Estimates, from a fitted model

For each compound: ML-estimated formation energy [eV/atom]; ML-estimated melting point T_m [K]
Ni5 Sn3 is -0.29 1323
P-4m2 CdHgS2 is -0.49 1300
Nb2 Ta1 is -0.04 2780
Cs1 S2 is -0.86 718
Hg4 Rb2 S7 Si1 is -0.69 912
Be1 Br4 Rb1 is -1.45 588
NaS3 is -0.56 513
Cr1 Pd5 is -0.09 1573
Br7 H5 La2 is -1.39 611
TbY2I3 is -1.23 1424
Ge4 Ta5 is -0.38 2149
Pt2I9Cl is -0.20 563
Al1 Ta3 is -0.16 2296
Cl2 Cu1 Eu2 O10 is -1.39 818
F6 Na2 Pd1 is -2.23 786
P0.1Nb0.9Br1.5 is -1.08 1068
B66 Sc1 is -0.14 2231
Al3 Cr1 Y1 (Pnma, No. 62) is -0.36 1552
Cs1 Er1 O2 is -3.00 2010
Mn1 O6 Se2 Tb4 is -3.19 1965
Au14 Si19 is -0.04 958
ZrAl2Ag is -0.46 1580
Er2 S4 Zn1 is -1.96 1790
Ag1 Rb1 S1 (Pnma, No. 62) is -0.80 943
Mn1 Ni11 V1 is -0.11 1527
Cu1 Nb1 (P4/nmm, No. 129) is 0.00 1480
PrGd3O6 is -3.77 2454
Cd3 Cs4 F12 Mn1 is -2.78 1103
Ag2 Mn1 Se4 Sn1 is -0.42 1031
Cl3 O12 Tb1 is -0.64 506
Ag1 Cs3 Ir2 O8 (P-3m1, No. 164) is -1.11 970
Al3 Ba1 O1 (Pm-3m, No. 221) is -1.14 1515